Machine-learning estimates for materials that may not exist (not calculations)

KNaTeI6 [Fm-3m] was studied in ML-r²SCAN + SOC, where its r2SCAN+SOC band gap equals 1.58 eV. rhombohedral AcFrS₂ [No. 166] was studied in ML-r²SCAN + SOC, where its r2SCAN+SOC band gap equals 2.91 eV. Within ML-r²SCAN + SOC, orthorhombic BeF₄Ra [No. 62] is found to have a r2SCAN+SOC band gap of 7.96 eV. Within ML-r²SCAN + SOC, Na3Tl(BrO3)4 [R32] is found to have a r2SCAN+SOC band gap of 3.25 eV. triclinic Bi₂F₁₂Zn [No. 2] was studied in ML-r²SCAN + SOC, where its r2SCAN+SOC band gap equals 2.85 eV. Within ML-r²SCAN + SOC, triclinic C₂₄H₁₆Cl₄Cu₂FeP₈ [No. 2] is found to have a r2SCAN+SOC band gap of 1.97 eV. Within ML-r²SCAN + SOC, rhombohedral C₂N₂O₂Sr [No. 161] is found to have a r2SCAN+SOC band gap of 4.55 eV. monoclinic Ga₃LaO₇Zn [No. 4] was studied in ML-r²SCAN + SOC, where its r2SCAN+SOC band gap equals 3.28 eV.